Predictions of a model fitted to DFT for possibly hypothetical materials (not calculations):

an ML model of a learned potential gives amorphous Ge95Ta5 oxide a ρ_mass of 3.3 g/cm3.
ML-r2SCAN+rVV10 with HSE06 band edges gives magnesium(0001) deposited on yttrium oxyfluoride (0001) a barrier height ΦBn of 1.8 eV.
ML-RPBE predicts that the tetragonal Ca4Au3Sb (110) surface [I4/mmm] has an adsorption energy of atomic nitrogen at the GGA-RPBE level of 0.6 eV.
ML-DFT-r2SCAN gives tetragonal SrAu3Ga4 [P4/mmm] a K0 of 81 GPa.
ML-r2SCAN with hybrid band edges gives the amorphous In0.8Ga0.2O1.5/4H-SiC interface (remark: a learned potential made the glass; this method failed a lab check) a CBO (In0.8Ga0.2O1.5 − 4H-SiC) of -1.8 eV.
ML-PBE0 gives Ca4Hf3TiO12 [P-1] a high-frequency dielectric constant ε∞ of 4.1.
ML-DFT-r2SCAN gives tetragonal VPdCu2 [P4/mmm] a formation energy of -0.1 eV/atom.
ML-r2SCAN+rVV10 predicts that a stack of two As3Se4 monolayers (remark: this method failed a lab check) has a separation energy per unit area of 0.32 J/m2.
ML-DFT-HSE06 predicts that Sn12TiO20 [I23] (remark: without LO-TO splitting) has a highest phonon wavenumber at q = 0 (without LO–TO splitting) of 746 cm^-1.
ML-r2SCAN+U gives monoclinic Cu2Ta4O11 [P2_1] a formation energy of -2.7 eV/atom.
ML-HSE06 on a learned potential's paths predicts that copper diffusion via vacancies in hexagonal ErCuO2 [P6_3/mmc] (ion charge: 2, path: the easiest) has an activation energy for migration of 1.4 eV.
ML-DFT-r2SCAN predicts that trigonal In3ZrZn8 [P3m1] has a shear elastic modulus of 35 GPa.
ML-DFT-r2SCAN predicts that the orthorhombic BaRh (001) surface [Cmcm] has a surface energy of 0.6 J/m2.
ML-r2SCAN+rVV10 gives cubic indium arsenide (110) covered by orthorhombic BaAu2P4(001) (remark: this method failed a lab check) a work of separation per unit area of 0.9 J/m2.
ML-DFT-r2SCAN predicts that a neutral lanthanum-site vacancy in rhombohedral La2Rh6SnB [R-3m] (μ_La at the La-rich limit) has a formation energy E_f of 4.9 eV.
ML-r2SCAN+rVV10 predicts that a-C36N30B27H7 (ρ = 3.094 g/cm³) (remark: a learned potential made the glass) has an E-modulus of 553 GPa.